Q: What does ML-r2SCAN+rVV10 with HSE06 band edges give for S on P's site in MgSnAsP (space group I212121) (remark: further charges may be stable)?
A: The (0/1−) defect level above the top of the valence band is 1.34 eV.

Task: estimate the ML-HSE06 result for a magnesium substitutional on aluminum in Ag$_2$GaAlSe$_4$ (space group I$\bar{4}$) (remark: further charges may be stable).
Answer: (0/1−) defect level above the top of the valence band 0.06 eV

Q: What does ML-DD-RSH-CAM give for a vanadium vacancy in TiVRhIn (space group F$\bar{4}$3m) (remark: further charges may be stable)?
A: The (0/1−) defect level above the top of the valence band is 0.29 eV.

Task: estimate the ML-r2SCAN with HSE06 band edges result for an oxygen vacancy in B$_9$H$_{15}$C$_9$N$_3$O (space group P2$_1$) (remark: further charges may be stable).
Answer: (0/1−) defect level above the top of the valence band 3.28 eV

Q: What does ML-PBE0 give for Al on Si's site in SiO2 (space group P3221) (remark: further charges may be stable)?
A: The (0/1−) defect level above the top of the valence band is 2.08 eV.

Task: estimate the ML-r2SCAN with HSE06 band edges result for a carbon substitutional on oxygen in Na$_3$SbO$_3$ (space group I$\bar{4}$3m) (remark: further charges may be stable).
Answer: (0/1−) defect level above the top of the valence band 3.06 eV

Task: estimate the ML-r2SCAN with HSE06 band edges result for a carbon substitutional on oxygen in SrMoO$_4$ (strontium molybdate) (space group I4$_1$/a) (remark: further charges may be stable).
Answer: (0/1−) defect level above the top of the valence band 3.83 eV

Task: estimate the ML-r2SCAN+rVV10 with HSE06 band edges result for K vacancy in Cs2KUS4 (space group P2/m) (remark: further charges may be stable).
Answer: (0/1−) defect level above the top of the valence band 0.66 eV